# Approximate values from a learned model for real and hypothetical materials (not simulated directly)

ML-r²SCAN+rVV10 gives the TiC(100)/1L MoSi2N4 contact an unrelaxed work of separation W_sep of 0.39 J/m2. ML-DFT (r2SCAN) gives Cs2Pb(OH)6 in #148 an enthalpy of formation of -1.24 eV per atom. ML-DFT (r2SCAN) gives the silicon–rhodium anti-site defect pair in YRhSi2 in #71 (charge: 0) a site-exchange energy for two neighboring atoms of 1.69 eV. ML-r²SCAN+rVV10 gives ZrRh3(111)/hexagonal CdSe(11-20) (remark: this method failed a lab check) a W_sep of 1.94 J/m2. ML-DFT (r2SCAN) gives the Pt3CTe (100) surface in #6 a surface energy of 0.37 J/m2. an ML model of the study of adsorption in HSE06+D4 (starting from r²SCAN's structures) predicts that the Zr2CN (10-14) surface in #166 has a HSE06+D4 adsorption energy of sulfur of -1.33 eV. ML-DFT (r2SCAN) gives the La3RuSi3 (010) surface in #63 a WF of 2.25 eV. ML-r²SCAN+U predicts that LiSrLa3MnO8 in #38 has an enthalpy of formation of -3.18 eV per atom. ML-r²SCAN with HSE06's shift gives a-W34Sb32Te34 (remark: a learned potential made the glass; this method failed a lab check) an estimated Eg (Tauc) of 1.28 eV. an ML model of the study of adsorption in HSE06 (starting from r²SCAN's structures) predicts that the Ti2Mn3Fe (10-12) surface in #194 has an adsorption energy E_ads of O at the HSE06 level of -2.67 eV. ML-DFT (r2SCAN) gives ZrSi54 in #216 a bulk modulus K of 94 GPa. ML-DFT (r2SCAN) predicts that the WB2S4 (10-10) surface in #194 (from the bulk band edges) has an ionization potential of 5.31 eV.